These calculated values have been blurred a little, so none is exact.

For the pair binding energy (energy cost of separating the pair) for neutral defects of F on O's site next to a vacancy of O in HfZrO4 (Pc, an ordered alloy), approximate HSE06 yields about 0.71 eV.
Method: approximate HSE06; property: pair binding energy (energy cost of separating the pair) for neutral defects; structure: the (P_C–N_i) defect complex in 4H-SiC (remark: N_i can rearrange into a lower defect); value: 1.51 eV.
Turning to the (Al_Hf–N_O) defect complex in Hf1 O2 (Pca21), the approximate HSE06 pair binding energy (energy cost of separating the pair) for neutral defects amounts to 1.7 eV.
If you need the pair binding energy (energy cost of separating the pair) for neutral defects for the (N_O–S_O) defect complex in O1 Zn1 (remark: N_O–S_O can rearrange into a lower defect), approximate HSE06 gives about 0.30 eV.
With the approximate HSE06 functional, the pair binding energy (energy cost of separating the pair) for neutral defects for Hf on In's site next to Zn on In's site in bixbyite In2O3 (Ia-3) works out to about 2.47 eV.
The predicted pair binding energy (energy cost of separating the pair) for neutral defects for the (Ca_Ga–Ga_i) defect complex in Ga1 N1, using approximate HSE06, is about 3.9 eV.
Note that the approximate HSE06 pair binding energy (energy cost of separating the pair) for neutral defects for the (Si_Ga–V_As) defect complex in CuAu-type InGaAs2 (ordered mixed crystal) is 0.12 eV.
Question: For Zn on Ga's site next to Zn on Ga's site in zinc-blende GaP (F-43m), what is the pair binding energy (energy cost of separating the pair) for neutral defects in approximate HSE06? Answer: 0.12 eV.
Result for the (F_O–V_Ti) defect complex in tetragonal SrTiO3 (remark: sensitive to the host's soft mode; the perfect host can distort, which the reference lacks; the host may rearrange around F_O–v_Ti(0); F_O–v_Ti can rearrange into a lower defect; the host may rearrange around v_Ti(0); v_Ti can rearrange into a lower defect), approximate HSE06 level, pair binding energy (energy cost of separating the pair) for neutral defects: 2.8 eV.
As for As on Si's site next to a vacancy of C in 4H-SiC (P63mc), the pair binding energy (energy cost of separating the pair) for neutral defects with approximate HSE06 comes out at 2.8 eV.
